Machine-learning estimates, not calculations

## TiC (space group Fm-3m), Li(Ti) diffusing via V(Ti), rock-salt
estimated r2SCAN results
hopping barrier for long-range diffusion: 4.55 eV

## AlAs (space group F-43m), Ga migration by the vacancy mechanism, zinc-blende, on Al's site, paired with a vacancy of Al, charge -3
ML-estimated r2SCAN results
migration enthalpy: 1.96 eV

## Y2O3 (space group Ia-3), B migration by the interstitial mechanism, bixbyite, charge +3
ML-estimated r2SCAN results
hopping barrier for long-range diffusion: 2.04 eV

## SnO2 (space group P42/mnm), vacancy-mediated Fe diffusion, rutile, on Sn's site, paired with a vacancy of Sn, charge 0
estimated HSE06 results
migration barrier: 3.46 eV

## Ge (space group Fd-3m), Co in interstitial configuration with charge 0, diamond-cubic
estimated r2SCAN results
activation energy for migration: 0.15 eV

## TiN (space group Fm-3m), vacancy-mediated copper diffusion, rock-salt, on N's site, paired with a vacancy of N
ML-estimated r2SCAN results
energy barrier for diffusion (excluding formation): 3.42 eV

## SiC (space group F-43m), substitutional As on the Si sublattice diffusing with a Si vacancy, q = -1, 3C
ML-predicted r2SCAN results
kinetic barrier to long-range diffusion: 3.85 eV

## BN (space group P63/mmc), La interstitial, q = +1, hexagonal
ML-estimated r2SCAN results
energy barrier for diffusion (excluding formation): 0.39 eV

## TiO2, Fe_Ti with a neighbouring V_Ti with charge 0, rutile
ML-r2SCAN results
hopping barrier for long-range diffusion: 1.91 eV

## YF3 (space group Pnma), +3 state of Au(i), orthorhombic
ML-predicted r2SCAN results
hopping barrier for long-range diffusion: 2.06 eV

## TiSi2, F on interstitial sites, C54
ML-r2SCAN results
rate-limiting migration barrier: 0.9 eV

## CaF2 (space group Fm-3m), Sr migration by the interstitial mechanism, fluorite-type, charge +2
ML-predicted HSE06 results
migration enthalpy: 2.26 eV